NaLaCo₂F₈ (P4̄) | ML-r2SCAN+U+rVV10 and HSE06 | high-frequency dielectric constant ε∞ 2.30
CaZrO3/PbTiO3 on SrTiO3(001) | an ML model of a dielectric-dependent hybrid + spin-orbit coupling (remark: this method failed a lab check) | valence band offset of CaZrO₃ with respect to PbTiO₃ -1.54 eV
Zn2(PO4)F (C2/c), Zn migration by the vacancy mechanism, charge: 2, path: the easiest | ML-HSE06 on a learned potential's paths | migration energy ΔEm 0.63 eV
stannite Cu₂CdSnTe₄ (001) with a tetragonal CuAlS₂ (103) overlayer | ML-r2SCAN+rVV10 (remark: this method failed a lab check) | ideal work of separation 0.56 J m-2
SrCdHf₂O₆ (Cmcm), praseodymium on the strontium site (PrSr) | an ML model of the study of a defect (r2SCAN+rVV10, against HSE06's band edges) (remark: further charges may be stable) | defect formation enthalpy at mid-gap EF under the growth conditions most favourable to the defect -0.68 eV
1L BiOBr/Ir (111) interface | ML-r2SCAN+rVV10 | Wad (unrelaxed) 0.44 J m-2
InₓGa₁₋ₓP (x = 0.4375)–GaP heterointerface grown on GaAs(001) | ML-HSE06 + spin-orbit coupling (remark: this method failed a lab check) | valence band offset of In₀.₄₃₇₅Ga₀.₅₆₂₅P with respect to GaP -0.17 eV
La₂In₇Co₆Ge₁₁ (C2/m) | ML-r2SCAN meta-GGA | formation energy per atom -0.18 eV atom⁻¹
Si₀.₅₈Y₀.₂₉Zr₀.₁₃O₀.₇₄₂N₀.₇₄₂ glass | ML-r2SCAN+rVV10 (remark: a learned potential made the glass) | per-atom formation energy -2.34 eV atom⁻¹
La₃Er₅AuO₇ (C2/m) | ML-r2SCAN meta-GGA | formation energy per atom -2.98 eV atom⁻¹
1L InSe/Os (0001) interface | ML-r2SCAN+rVV10 with HSE06 band edges (remark: this method failed a lab check) | electron injection barrier 0.74 eV
YRh on H-terminated diamond(111) | ML-r2SCAN meta-GGA | interface energy E_int 0.14 J m-2
O-terminated PtCoO₂ (0001)/Pb (111) interface | ML-r2SCAN+rVV10 (remark: this method failed a lab check) | ideal work of separation 2.15 J m-2
LiHfNiIn (Cmce) | ML-r2SCAN meta-GGA | estimated energy gap 0.14 eV
Lu₁₆O₂₃ (P1) | ML-r2SCAN meta-GGA | average lattice thermal conductivity κL at 300 K without isotope scattering (Boltzmann transport equation, r2SCAN) 8.0 W/m·K
C₉H₁₅N₃O (P1̄) | ML-r2SCAN meta-GGA | shear modulus 5.5 GPa